Estimates from a network trained on simulations for real and hypothetical materials (not calculations):

amorphous Hf75Si14Zn11 oxynitride with 29% N
functional: ML-r²SCAN+rVV10
remark: a learned potential made the glass
Young's modulus E: 147 GPa

Al4Mg6KPS16 in Pmma, no. 51
functional: ML-HSE06
ΔH_f: -1.2 eV per atom

Na2SiSe2(SeH)2·4H2O in P-1, no. 2, Al_Si
functional: ML-r²SCAN+rVV10 with HSE06 band edges
remark: further charges may be stable
(−/0) thermodynamic transition level above the valence band edge: 1.1 eV

Cr3P4 in P63/mcm, no. 193
functional: ML-r²SCAN, quasi-harmonic to first order
r²SCAN orientation-averaged coefficient of linear thermal expansion at 300 K: 9 ppm/°C